Surrogate-model predictions

Cu3Sn(001) (Pmmn) on a Nb2Se(001) (C2/m) substrate by estimated r²SCAN+rVV10 => work of separation 1.2 J/m²
P63/mcm Ti5Si3(10-10) on Pm-3m TbMg(100) by estimated r²SCAN+rVV10 => work of separation 2.9 J/m²
scandium(III) selenide (001) (Fddd) on a chromium disilicide (10-10) (P6_222) substrate by estimated r²SCAN+rVV10 => work of separation 1.4 J/m²
rhodium(001)/niobium disilicide (11−21) (C40 structure) by estimated r²SCAN+rVV10 (remark: this method has passed no lab check, and failed one on pairs that react) => work of separation 5.1 J/m²
lanthanum monotelluride (100) (Fm-3m) on a copper germanium telluride (010) (Imm2) substrate by estimated r²SCAN+rVV10 => work of separation 1 J/m²
titanium(III) oxide (0001) (R-3c) on a silica(101) (I-42d) substrate by estimated r²SCAN+rVV10 (remark: this method failed a lab check: work of separation) => work of separation 2.9 J/m²
Fm-3m NaBr(110) on P63/mmc InGaO3(11-20) by estimated r²SCAN+rVV10 => work of separation 0.8 J/m²
P6/mmm TaB2(10-11) on P4/mmm NbRu(101) by estimated r²SCAN+rVV10 => work of separation 4 J/m²